Estimated by a model fitted to DFT

| formula | functional | remark | result |
|---|---|---|---|
| Im-3m Ta(110) on P6/mmm NbAu2(10-11) | ML-r2SCAN+rVV10 | - | work of interfacial separation 4.73 J m⁻² |
| P4/mbm Nb3Si2(111) on Cmc21 Mg2PN3(100) | ML-r2SCAN+rVV10 | this method failed a lab check: work of separation | work of interfacial separation 1.79 J m⁻² |
| film of SiO₂ (101) (P4₁2₁2) on SrMg₂Sb₂ (0001) | ML-r2SCAN+rVV10 | - | work of interfacial separation 2.03 J m⁻² |
| film of Sb (0001) on hexagonal CdSe (112̄0) | ML-r2SCAN+rVV10 | this method failed a lab check: work of separation | work of interfacial separation 0.27 J m⁻² |
| film of rhombohedral CuAlO₂ (011̄2) on GaP (110) | ML-r2SCAN+rVV10 | - | work of interfacial separation 0.43 J m⁻² |
| film of Ti₈C₅ (0001) on AuI (001) | ML-r2SCAN+rVV10 | this method failed a lab check: work of separation | work of interfacial separation 2.08 J m⁻² |
| Si-terminated X1 oxyorthosilicate-type La₂SiO₅ (010) with an Ag (111) overlayer | ML-r2SCAN+rVV10 | this method failed a lab check: a work of adhesion's change between two substrates | work of separation (WoS) 0.68 J m⁻² |
| film of MoC (101̄0) on TaB (111) | ML-r2SCAN+rVV10 | - | work of interfacial separation 5.01 J m⁻² |
| film of Pd₇Se₄ (010) on HfH₂ (101) | ML-r2SCAN+rVV10 | - | work of interfacial separation 2.56 J m⁻² |
| film of hexagonal GaN (101̄0) on BaSe (100) | ML-r2SCAN+rVV10 | - | work of interfacial separation 0.7 J m⁻² |
| film of GaSb (111)A on CaCd₂As₂ (0001) | ML-r2SCAN+rVV10 | - | work of interfacial separation 0.65 J m⁻² |
| R-3m RbErS2(0001) on R-3 MgTiO3(0001) | ML-r2SCAN+rVV10 | - | work of interfacial separation 0.53 J m⁻² |